Task: estimate the ML-DFT-r2SCAN result for sodium gallium fluoride (Na2GaF8) in P21/c.
Answer: G 11.9 GPa

Q: What does ML-r2SCAN+rVV10 give for P2/c GdTaO4(001) on F-43m BP(110) (remark: this method failed a lab check)?
A: The work of separation W_sep is 1.35 J/m^2.

Task: estimate the ML-DFT-r2SCAN result for an yttrium dodecaboride/H-terminated diamond (111) stack.
Answer: interfacial energy per unit area (γ_int) 1.41 J/m^2

Task: estimate the ML-DFT-HSE06 result for a Mg atom occupying an In lattice site in scandium indium oxide (ScInO3) in R-3 (remark: further charges may be stable).
Answer: (0/−) acceptor level above the valence band 0.62 eV

Task: estimate the ML-RPBE result for the (110) surface of YZn4Cu in Cmmm.
Answer: CO adsorption energy using the revised PBE functional of Hammer, Hansen and Nørskov -0.81 eV

Q: What does ML-r2SCAN+rVV10 give for P-3c1 Mg4Nb2O9(0001) on Fm-3m Rb2O(111) (remark: this method failed a lab check)?
A: The work of separation W_sep is 1.55 J/m^2.

Q: What does ML-r2SCAN+rVV10 give for melt-quenched amorphous GeO2-Ta2O5-ZrO2 (molar ratio 73.6:9.9:16.5) (remark: a learned potential made the glass)?
A: The Young's modulus is 62 GPa.

Task: estimate the ML-DFT-r2SCAN result for the V-Cr-Pt compound V4Cr3Pt in P4/mmm.
Answer: E_f -0.16 eV/atom

Q: What does ML-HSE06 + SOC give for the Ga0.9375In0.0625As–Al0.6875In0.3125P heterointerface, (001) orientation, at the in-plane lattice constant of GaAs (remark: this method failed a lab check)?
A: The hole barrier from In0.0625Ga0.9375As into In0.3125Al0.6875P is 0.83 eV.

Task: estimate the ML-DFT-r2SCAN result for Sc16Al3InCu8Ru4 in R-3m.
Answer: bulk modulus K 102 GPa

Q: What does ML-DFT-r2SCAN give for Ta4Mn in I4/m?
A: The G is 72 GPa.

Q: What does an ML model of a dielectric-dependent hybrid + SOC give for the BaTi0.75Sn0.25O3–potassium niobate heterointerface, (001) orientation, at the in-plane lattice constant of SrTiO3 (remark: this method failed a lab check)?
A: The hole barrier from BaSn0.25Ti0.75O3 into KNbO3 is 0.04 eV.

Q: What does ML-HSEsol give for CaBe7Ge8Sb16 in I-4?
A: The E_f is 0.01 eV/atom.

Task: estimate the ML model of the study of a defect (r2SCAN, against HSE06's band edges) result for an interstitial H atom in strontium tin sulfide (Sr5SnS6) in P-3m1 (remark: further charges may be stable).
Answer: defect formation energy (DFE) with E_F at the center of the band gap, under defect-favoring growth conditions 1.61 eV

Q: What does ML-DFT-r2SCAN give for strontium lanthanum tantalum nitride (Sr2LaTaN4) in Pmn21?
A: The electronic dielectric constant is 5.34.

Q: What does ML-DFT-r2SCAN give for the (113) surface of Cu9GaAl2 in P4/mmm?
A: The work function Φ is 4.78 eV.

Q: What does ML-DFT-r2SCAN give for melt-quenched amorphous Se66Ga21H8In5 (remark: a learned potential made the glass)?
A: The static dielectric constant is 11.7.

Q: What does ML-r2SCAN+rVV10 give for B-terminated scandium diboride (0001) (aluminium diboride structure) covered by thallium (0001) (remark: this method failed a lab check)?
A: The work of separation W_sep is 2.05 J/m^2.

Q: What does ML-DFT-r2SCAN give for Ga and Zn on each other's sites in zinc aluminum gallium oxide (ZnAlGaO4) in Cmcm (charge: 0)?
A: The site-exchange energy for two neighboring atoms is 0.47 eV.

Q: What does ML-HSE06 + SOC give for the Al0.625In0.375Sb–In0.5625Al0.375Ga0.0625As0.75P0.25 heterointerface, (110) orientation, at the in-plane lattice constant of InAs (remark: this method failed a lab check)?
A: The electron barrier from In0.375Al0.625Sb into In0.5625Al0.375Ga0.0625As0.75P0.25 is -0.84 eV.

Task: estimate the ML-r2SCAN with HSE06 band edges result for NbPd3 on InAlAs2(110) (remark: this method failed a lab check).
Answer: n-type Schottky barrier 0.53 eV

Task: estimate the ML-HSE06 + SOC result for the In0.25Al0.5Ga0.25N–zinc oxide heterointerface, (0001) orientation, at the in-plane lattice constant of Al0.625Ga0.375N (remark: this method failed a lab check).
Answer: hole barrier from In0.25Al0.5Ga0.25N into ZnO -0.15 eV

Task: estimate the ML-DFT-r2SCAN result for melt-quenched amorphous SnO2-Ga2O3-ZnO (molar ratio 79.1:13:7.9) (remark: a learned potential made the glass).
Answer: static dielectric constant 14.1

Task: estimate the ML-DFT-r2SCAN result for Fr3NaP4Pb2O14 in P-1 (remark: without LO-TO splitting).
Answer: highest phonon wavenumber at q = 0 (without LO–TO splitting) 1159 cm⁻¹

Q: What does ML-r2SCAN+rVV10 give for the orthorhombic scandium(III) sulfide (111)/tetragonal tin dioxide (100) interface, fit 2 (remark: this method failed a lab check)?
A: The work of separation W_sep is 0.69 J/m^2.

Q: What does ML-r2SCAN+U give for calcium cobalt manganese oxide (Ca3CoMnO6) in R-3c?
A: The conduction-band effective mass is 7.2 mₑ.

Task: estimate the ML-DFT-r2SCAN result for the Al host with O solute at T = 750 K.
Answer: grain-boundary segregation free energy ΔG_seg -0.30 eV

Task: estimate the ML-DFT-r2SCAN result for Sc6WO12 in R-3.
Answer: average linear thermal expansivity at T = 300 K 7.2 ppm/K

Task: estimate the ML-DFT-r2SCAN result for zinc beryllium sulfide (Zn3Be10S13) in P63 (temperature: 300).
Answer: Tr(κ_L)/3 of the isotopically pure material at 300 K (BTE, r2SCAN functional) 21.1 W m⁻¹ K⁻¹

Task: estimate the ML-r2SCAN with HSE06 band edges result for an yttrium dicarbide/InAlP2 (001) stack (remark: this method failed a lab check).
Answer: n-type Schottky barrier 0.90 eV

Task: estimate the ML-DFT-r2SCAN result for lanthanum pyrosilicate in P21/c.
Answer: bulk modulus K 98 GPa

Q: What does ML-HSE06 + SOC give for the Ga0.1875In0.8125As–In0.5Ga0.5As0.5Sb0.5 heterointerface, (110) orientation, at the in-plane lattice constant of InP (remark: this method failed a lab check)?
A: The electron barrier from In0.8125Ga0.1875As into In0.5Ga0.5As0.5Sb0.5 is 0.44 eV.